Machine-learning estimates, not calculations

P-62m TaN(11-20) on P4/nmm PaAs2(001); surrogate r²SCAN+rVV10; separation work 1.38 J/m2